Surrogate-model predictions

Crystal	Symmetry	Case	Functional	Remark	Result
α-quartz SiO2	-	pair made of a potassium atom occupying a silicon lattice site and a selenium atom occupying an oxygen lattice site	ML-HSE06	-	pair binding energy (energy cost of separating the pair) for neutral defects 4.45 eV
monoclinic ZrO2	P21/c	N on O's site next to a vacancy of Zr	surrogate HSE06	-	pair binding energy (energy cost of separating the pair) for (N_O–V_Zr)^{•} from N_O^{•} + V_Zr^{×} 4.98 eV
Si	-	pair made of a substitutional palladium dopant and a chromium interstitial defect	surrogate HSE06	-	pair binding energy (energy cost of separating the pair) for (Pd_Si–Cr_i)^{×} from Pd_Si′ + Cr_i^{•} 1.36 eV
β-Ga2O3	C2/m, No. 12	pair made of a phosphorus atom occupying a gallium lattice site and a lithium interstitial defect	estimated HSE06	shallow levels aren't counted	(3+/+) thermodynamic transition level above the valence band edge 3.22 eV
rhombohedral perovskite LaAlO3	-	pair made of a phosphorus atom occupying an oxygen lattice site and a silicon atom occupying a lanthanum lattice site	ML-estimated HSE06	shallow levels aren't counted	(4+/2+) thermodynamic transition level above the valence band edge 2.14 eV
Ge	-	pair made of a substitutional indium dopant and a manganese interstitial defect	surrogate HSE06	shallow levels aren't counted	(+/0) thermodynamic transition level above the valence band edge 0.55 eV
zircon-type HfSiO4	-	oxygen–silicon divacancy	estimated HSE06	-	pair binding energy (energy cost of separating the pair) for neutral defects 5.8 eV
Cu2O	Pn-3m	P on Cu's site next to Si on Cu's site	ML-estimated HSE06	shallow levels aren't counted	(2+/+) thermodynamic transition level below the conduction band edge 1.62 eV
diamond (C)	-	pair made of a substitutional sulfur dopant and a vanadium interstitial defect	surrogate HSE06	shallow levels aren't counted	(2+/+) thermodynamic transition level below the conduction band edge 4.01 eV
o-HfO2	Pca21, No. 29	pair made of a tin atom occupying a hafnium lattice site and an yttrium atom occupying a hafnium lattice site	ML-estimated HSE06	shallow levels aren't counted	(-/3-) thermodynamic transition level below the conduction band edge 1.28 eV
corundum (Al2O3)	-	pair made of a lithium atom occupying an aluminum lattice site and the aluminum vacancy	ML-predicted HSE06	-	pair binding energy (energy cost of separating the pair) for (Li_Al–V_Al)′′′ from Li_Al′′ + V_Al′ 0.02 eV
alpha-SnO	-	pair made of a carbon atom occupying an oxygen lattice site and a tantalum atom occupying a tin lattice site	ML-estimated HSE06	shallow levels aren't counted	(2+/+) thermodynamic transition level above the valence band edge 0.01 eV
BN	F-43m	Lu on B's site next to a vacancy of B	ML-HSE06	shallow levels aren't counted	(-/2-) thermodynamic transition level above the valence band edge 3.24 eV
cubic ZnS	F-43m, No. 216	vanadium diffusing interstitially, zinc-blende, charge state +2	ML-r2SCAN	-	migration barrier 1.33 eV
4H-SiC	-	pair made of a boron atom occupying a carbon lattice site and a magnesium atom occupying a silicon lattice site	ML-HSE06	-	pair binding energy (energy cost of separating the pair) for (B_C–Mg_Si)′′′ from B_C′ + Mg_Si′′ -1.76 eV
cassiterite (SnO2)	-	pair made of a boron atom occupying a tin lattice site and a vanadium interstitial defect	estimated HSE06	-	pair binding energy (energy cost of separating the pair) for (B_Sn–vanadium_i)^{×} from B_Sn′ + vanadium_i^{•} 2.07 eV
wurtzite GaN	P63mc	Be on Ga's site next to Ta on Ga's site	estimated HSE06	-	pair binding energy (energy cost of separating the pair) for (Be_Ga–Ta_Ga)^{×} from Be_Ga′ + Ta_Ga^{•} 0.66 eV
InP	F-43m	Te migration by the vacancy mechanism, zinc-blende, on P's site, paired with a vacancy of P, charge 0	ML-r2SCAN	-	migration barrier 2.44 eV
Cu	-	chromium–vacancy pair moving on the copper sublattice	ML-estimated r2SCAN	-	migration barrier 0.78 eV
bixbyite In2O3	-	pair made of a potassium interstitial defect and a native oxygen interstitial	estimated HSE06	-	pair binding energy (energy cost of separating the pair) for neutral defects 0.4 eV
GaP	-	pair made of a magnesium atom occupying a gallium lattice site and a fluorine interstitial defect	surrogate HSE06	-	pair binding energy (energy cost of separating the pair) for Fermi level in the middle of the gap -0.01 eV
tetragonal SrTiO3	I4/mcm, No. 140	phosphorus diffusing interstitially, tetragonal, charge state -1	ML-estimated r2SCAN	-	migration barrier 1.23 eV
wurtzite AlN	P63mc	Mn on Al's site next to Re on Al's site	ML-HSE06	-	pair binding energy (energy cost of separating the pair) for (Mn_Al–Re_Al)^{×} from Mn_Al′ + Re_Al^{•} 0.97 eV
cubic CaF2	Fm-3m, No. 225	germanium–vacancy pair moving on the calcium sublattice, fluorite-type, charge state 0	ML-r2SCAN	-	migration barrier 1.99 eV